Estimates for ideal, clean interfaces

surrogate r2SCAN+rVV10 run on film of P2₁/c TaON(100) on R3̄c Ga₂O₃(011̄2) finished: separation work = 2.97 J m-2
surrogate r2SCAN+rVV10 run on film of Pnma CuSbS₂(001) on Cmcm CsCuO(010) finished: separation work = 0.54 J m-2
surrogate r2SCAN+rVV10 run on film of P4₁2₁2 Ti₅Si₄(001) on P6₃/mmc Ho(101̄1) finished: separation work = 3.04 J m-2
surrogate r2SCAN+rVV10 run on Fm-3m Rh(110) on I41/amd YSi2(101) finished: separation work = 5.36 J m-2
surrogate r2SCAN+rVV10 run on film of Ibam V₆Si₅(110) on Pnma Ir₃Si₄(100) finished: separation work = 3.66 J m-2
surrogate r2SCAN+rVV10 run on Co(0001) on La-ended La2SiO5(010) (X1 oxyorthosilicate structure) (remark: this method failed a lab check: a work of adhesion's change between two substrates) finished: ideal work of separation (W_sep) = 1.16 J m-2
surrogate r2SCAN+rVV10 run on film of Fm3̄m PaN(100) on Fd3̄m ZnAl₂S₄(110) (remark: this method failed a lab check: work of separation) finished: separation work = 1.25 J m-2
surrogate r2SCAN+rVV10 run on film of Pm3̄n V₃Sn(110) on Fm3̄m Rb₂SnCl₆(110) (remark: this method failed a lab check: work of separation) finished: separation work = 1.82 J m-2